According to an ML model of a learned potential, amorphous Al7Ga5Se88 has a mass density of 4.06 g/cm3. According to ML-r2SCAN+rVV10 with HSE06 band edges, Pm-3m ThTe(110) on F-43m InSb(110) (remark: this method failed a lab check) has an electron barrier height of -0.25 eV. At the ML-DFT-HSE06 level, Ir5Sb5Ta4 (I-4) shows a clamped-ion dielectric permittivity ε(∞) of 14.9. At the ML-r2SCAN on a learned potential's paths level, Ga vacancy hopping in GaLiO8V4 (I-4) (ion charge: 2, path: the easiest) shows a migration energy barrier of 1.25 eV.